Machine-learning estimates, not calculations

Cu2O (Pn-3m), Ga on Cu's site next to Te on O's site by ML-hybrid DFT (HSE06) (remark: shallow levels aren't counted) => transition level above valence band (+2/+1) 0.7 eV
AlN, Te$_{N}$-Si$_{Al}$ by surrogate hybrid DFT (HSE06) => binding energy (positive if they attract) (Si_Al(+1) + Te_N(0) → Si_Al–Te_N(+1)) 0.68 eV
InGaZnO4 (P2/m), Ti migration by the interstitial mechanism, ordered crystalline, charge +2 by estimated DFT (r2SCAN) => migration barrier 1.11 eV
zircon-type HfSiO$_{4}$, Y$_{Hf}$-C$_{O}$ by estimated hybrid DFT (HSE06) => binding energy (positive if they attract) (C_O(0) + Y_Hf(-1) → C_O–Y_Hf(-1)) 0.03 eV
beta-Ga2O3 (C2/m), Zn on Ga's site next to interstitial vanadium (V, which isn't a vacancy) by estimated hybrid DFT (HSE06) => binding energy (positive if they attract) (Zn_Ga(-1) + vanadium_i(+3) → Zn_Ga–vanadium_i(+2)) 1.75 eV
HfZrO4 (Pc), In on Hf's site next to W on Hf's site, an ordered alloy by ML-predicted hybrid DFT (HSE06) => binding energy (positive if they attract) (In_Hf(-1) + W_Hf(+2) → In_Hf–W_Hf(+1)) 0.48 eV
monoclinic ZrO2 (P21/c), Ta on Zr's site next to W on Zr's site by surrogate hybrid DFT (HSE06) => binding energy (positive if they attract) (Ta_Zr(+1) + W_Zr(0) → Ta_Zr–W_Zr(+1)) 0.08 eV
cubic Sc2O3 (Ia-3), C on O's site next to interstitial H by ML-predicted hybrid DFT (HSE06) => binding energy (positive if they attract) (C_O(-2) + H_i(-1) → C_O–H_i(-3)) -0.39 eV
cubic BAs (#216), Cu$_{i}$-Cl$_{As}$ by ML-estimated hybrid DFT (HSE06) => binding energy (positive if they attract) (Cl_As(0) + Cu_i(+1) → Cl_As–Cu_i(+1)) 0.83 eV
3C-SiC, Mn$_{i}$-O$_{C}$ by estimated hybrid DFT (HSE06) (remark: shallow levels aren't counted) => transition level below conduction band (+1/0) 0.2 eV
baddeleyite-type HfO$_{2}$, Co$_{i}$-Nb$_{Hf}$ by ML-predicted hybrid DFT (HSE06) => binding energy (positive if they attract) (Nb_Hf(-1) + Co_i(-1) → Nb_Hf–Co_i(-2)) 0.26 eV
Si, interstitial vanadium atom complexed with a substitutional Se impurity by ML-predicted hybrid DFT (HSE06) => binding energy (positive if they attract) (Se_Si(+1) + vanadium_i(+1) → Se_Si–vanadium_i(+2)) 0.45 eV
Y$_{2}$O$_{3}$ (#206), migration of the B interstitial, bixbyite, q=+3 by surrogate hybrid DFT (HSE06) => migration barrier 2.07 eV
LiTaO$_{3}$ (#161), migration of the Lu interstitial, rhombohedral, q=+3 by ML-estimated hybrid DFT (HSE06) => migration barrier 3.09 eV
GaP, C$_{P}$-Be$_{Ga}$ by surrogate hybrid DFT (HSE06) => binding energy (positive if they attract) (Fermi level at the conduction band's bottom) -0.64 eV
BeO (#186), vacancy-assisted diffusion of substitutional Y on Be sites, wurtzite, q=-1 by surrogate DFT (r2SCAN) => migration barrier 2.45 eV